| formula | space group | system | theory | remark | result |
|---|---|---|---|---|---|
| SrZnAs14 | Pnma | - | ML-HSE06 | - | estimated band gap 1.32 eV |
| HfPt3/InGaP2(110) Schottky contact | - | - | ML-r2SCAN | - | interface energy 0.95 J/m² |
| monoclinic Ba2YSbO6 (001) surface | P21/c | - | ML-RPBE | - | adsorption energy of C by RPBE 3.96 eV |
| monoclinic La3Mg10WN11 | P21 | Mg vacancy hopping, ion charge: 2, path: the easiest | ML-r2SCAN on a learned potential's paths | - | migration barrier 1.43 eV |
| monoclinic lanthanum diarsenide (LaAs2) | P21/c | Te_As | ML-HSE06 | further charges may be stable | transition level above valence band (0/-1) 0.31 eV |
| Hf/SiGe(110) Schottky contact | - | - | ML-r2SCAN with HSE06 band edges | this method failed a lab check | electron barrier 0.55 eV |
| Ba4IrZn2Al | P-3 | - | ML-r2SCAN | - | plasma frequency 2.10 eV |
| As31Si10Ga6S46Se7 glass | - | - | ML-r2SCAN+D3 | a learned potential made the glass | estimated gap without tail states 1.95 eV |
| Ca3TeO6 | P21/c | Ca migration by the vacancy mechanism, charge: 2, path: the easiest | ML-HSE06 on a learned potential's paths | - | migration barrier 1.24 eV |
| orthorhombic BaI2(100)/trigonal Se(10-10) interface | - | - | ML-r2SCAN+rVV10 with HSE06 band edges | - | valence offset (film less substrate) -1.09 eV |
| IrSi/diamond(110) Schottky contact | - | - | ML-r2SCAN with HSE06 band edges | this method failed a lab check | electron barrier 4.54 eV |
| TiTe/c-BN(110) Schottky contact | - | - | ML-r2SCAN with HSE06 band edges | this method failed a lab check | electron barrier 2.82 eV |
| amorphous SiO2/HfO2 interface with 3.6×10¹⁴ cations per cm² (50% Rb, 50% In) added as an oxide layer | - | - | ML-r2SCAN | a learned potential made the glass; this method failed a lab check; the HfO2 is largely crystalline | threshold shift -1.226 V |
| β-Al1.5In0.25Ga0.25O3/β-Al0.75Ga1.25O3 on β-Al0.75Ga1.25O3(010) | - | - | an ML model of a dielectric-dependent hybrid + spin-orbit coupling | this method failed a lab check | electron barrier from the first layer into the second -0.15 eV |
| monoclinic Hg5At2 | P2/c | - | ML-r2SCAN | without LO-TO splitting | highest zone-center phonon frequency 134 cm⁻¹ |
| Si67B22Ni5Zr6 glass | - | - | ML-r2SCAN | a learned potential made the glass | formation energy 0.18 eV/atom |